Values estimated by a neural network for real and hypothetical materials (not calculations)

According to ML-r2SCAN, Zr3Ti21Cr16Si24 (Cmcm) has a magnetization M of 0.00 Bohr magnetons per atom.